# Predictions of a model fitted to DFT for possibly hypothetical materials (not simulated directly)

We ran ML-r2SCAN+rVV10 on a (010)-oriented Sr2SnS4 surface (Pnma, no. 62) and found that its γ_surf is 0.64 J m-2.

When the interface between TaRu and ZnO(0001) is calculated with ML-r2SCAN with HSE06 band edges (remark: this method failed a lab check), the n-type SBH is -0.59 eV.

When the ZnCdSe (Zn fraction 0.5625)/AlAsSb (Sb fraction 0.4375) heterojunction on a (110) AlAs substrate is calculated with ML-HSE06 + spin-orbit coupling (remark: this method failed a lab check), the valence-band offset (Zn0.5625Cd0.4375Se minus AlAs0.5625Sb0.4375) is -1.06 eV.

We ran ML-DFT-r2SCAN on a-Si0.87Ca0.13O0.92N0.64 (remark: a learned potential made the glass) and found that its ε_s is 7.10.

We ran ML-r2SCAN+rVV10 on a learned potential's paths on vacancy-mediated O self-diffusion in BaMo3PbO8 (C2/m, no. 12) (ion charge: -2, path: the easiest) and found that its diffusion barrier is 0.86 eV.

When Cd5Zn7Se8S4 (P1) is calculated with ML-DFT-r2SCAN, the r2SCAN-BTE orientationally averaged lattice thermal conductivity at room temperature in the isotopically pure limit is 5.7 W m-1 K-1.

We ran ML-DFT-HSE06 on a (112)-oriented ordered Mg0.4Cd0.6Te surface (I-4m2, no. 119) (from the bulk band edges) and found that its IP is 5.95 eV.

When C12H10FN3O (P2_1, no. 4) is calculated with ML-r2SCAN+rVV10, the average electron effective mass is 6.5 m0.

We ran ML-DFT-r2SCAN on RbReS4 (I41/a) and found that its bulk modulus is 13.1 GPa.

We ran ML-DFT-r2SCAN on Ba2TiGa4Ge3 (P-4m2, no. 115) and found that its intraband plasma frequency is 3.17 eV.

When a neutral Te vacancy defect in Ba8Pu3SbTe2 (Pm, no. 6) (tellurium-rich environment) is calculated with ML-r2SCAN+rVV10, the formation enthalpy is 4.51 eV.

We ran ML-r2SCAN+rVV10 with HSE06 band edges on a N substitutional on Te in InSiTe (R-3m, no. 166) (remark: further charges may be stable) and found that its (0/−) thermodynamic transition level above the valence band edge is 0.02 eV.

When Ni4Sn3Te (P6_3/mmc, no. 194) is calculated with ML-DFT-r2SCAN, the intraband plasma frequency is 5.08 eV.

We ran ML-DFT-r2SCAN on a neutral O vacancy defect in CuAl2O4 (I-42d, no. 122) (oxygen-rich environment) and found that its formation enthalpy is 4.54 eV.

We ran ML-DFT-r2SCAN on ScRe2C2 (P-3m1, no. 164) and found that its ΔE_f is -0.29 eV atom⁻¹.

When a (011)-oriented Mg4V3PO13 surface (Amm2, no. 38) is calculated with ML-r2SCAN+U, the γ_surf is 0.87 J m-2.